Estimates, from a fitted model

# ML-estimated elastic constant C44 [GPa]; ML-estimated highest zone-centre phonon frequency [cm⁻¹]; ML-estimated volume per atom [Å³]; ML-estimated bulk modulus B [GPa]
Ag3BSb2: 15, 516, 19.7, 68
HCd0.06Mg0.94F3 (space group Pm-3m): 33, 1716, 10.3, 59
Ti<sub>0.87</sub>Y<sub>0.13</sub>O<sub>1.909</sub>: 64, 848, 10.9, 180
Y2S17: 9, 522, 25, 15
MgCa<sub>3</sub>: 16, 204, 38, 22
FeBa<sub>2</sub>SbO<sub>6</sub>: 90, 721, 13.4, 160
NbAs1.9Ge0.1: 90, 312, 18.0, 140
V<sub>2</sub>CoLi<sub>2</sub>BaO<sub>8</sub>: 37, 948, 12.2, 72
PbY (space group Pm-3m, #221): 32, 130, 28, 60
NaCa9P3Cl10: 20, 296, 26, 37
Ga<sub>2</sub>Mo: 75, 280, 15.4, 150